Machine-learning estimates, not calculations

According to ML-r²SCAN+rVV10, P4₂/ncm AuBr (001) covered by Pnma SrNbO₃ (010) (remark: this method failed a lab check: work of separation) has an interfacial work of separation of 0.95 J m⁻².
At the ML-r²SCAN+rVV10 level, P6₃mc CdSe (0001)B covered by P6/mmm MgB₂ (101̄1) (remark: this method failed a lab check: work of separation) shows an interfacial work of separation of 1.2 J m⁻².
According to ML-r²SCAN+rVV10, Pbcn Rh₂O₃ (010) covered by Fm3̄m ScS (100) (remark: this method failed a lab check: work of separation) has an interfacial work of separation of 3.38 J m⁻².
At the ML-r²SCAN+rVV10 level, R3̄m Ti₅Al₂C₃ (0001) covered by Fddd TiSi₂ (010) shows an interfacial work of separation of 4.04 J m⁻².
According to ML-r²SCAN+rVV10, C2/m CuAl(001) on Pm-3m SrZrO3(110) (remark: this method failed a lab check: work of separation) has an interfacial work of separation of 1.57 J m⁻².
According to ML-r²SCAN+rVV10, P63/mmc RhTe(10-11) on P6422 TaSi2(10-10) has an interfacial work of separation of 3.44 J m⁻².
At the ML-r²SCAN+rVV10 level, R3̄ ScCl₃ (0001) covered by Pm3̄m HfIr₃ (111) (remark: this method failed a lab check: work of separation) shows an interfacial work of separation of 0.45 J m⁻².
According to ML-r²SCAN+rVV10, Immm RbO (001) covered by P6/mmm LaCu₂ (101̄0) (remark: this method failed a lab check: work of separation) has an interfacial work of separation of 0.45 J m⁻².